Properties predicted by machine learning for known or invented materials (not simulated directly):

ML-r²SCAN+rVV10 run on amorphous Sn0.42Ge0.38Zn0.2O1.8 (remark: a learned potential made the glass) finished: Young's modulus = 97 GPa
ML-r2SCAN run on Pr2Pd2O7 [Fd-3m], neutral O vacancy, O-rich finished: formation energy = 2.29 eV
ML-r2SCAN run on TiO2 [P21/c], (11-1) surface, from the bulk band edges finished: ionization energy = 7.42 eV
ML-r2SCAN run on triclinic Co1 Fe1 Sn1 Zr1 [P-1], (100) slab finished: work function = 4.11 eV
ML-r2SCAN run on monoclinic Ga1 Mo1 Ta1 Ti1 [Cm] finished: bulk modulus = 183 GPa
ML-r2SCAN run on monoclinic S4 Sc2 Y1 Zr1 [P2/m], (10-1) slab finished: surface energy = 0.63 J/m2
ML-r²SCAN+rVV10 with HSE06 band edges run on monoclinic Cd1 Cu2 Ge1 Se2 Te2 [C2], vanadium incorporated on the Cu sublattice, in the growth regime where the defect forms most readily (remark: further charges may be stable) finished: formation energy with Fermi level in mid gap = 1.72 eV
ML-RPBE run on Li3Ac2CuGe18 [P-4], (201) surface finished: adsorption energy of N by RPBE = 0.37 eV
ML-r2SCAN run on tetragonal Ge3 Sc4 Ta1 [I4/mcm] finished: bulk modulus = 103 GPa
ML-r²SCAN with HSE06 band edges run on monoclinic tin(IV) selenite (Sn(SeO3)2) [P21/c], Cl incorporated on the O sublattice (ClO), in the growth regime where the defect forms most readily (remark: further charges may be stable) finished: formation energy with Fermi level in mid gap = 1.84 eV
ML-r2SCAN run on crystalline ReC/ZrO2 gate stack (remark: a learned potential made the glass) finished: unrelaxed work of separation = 1.82 J/m²
ML-r²SCAN+rVV10 with HSE06 band edges run on P63/mmc Mg(0001) on Fm-3m Mg2Sn(110) (remark: this method failed a lab check) finished: electron barrier = 0.00 eV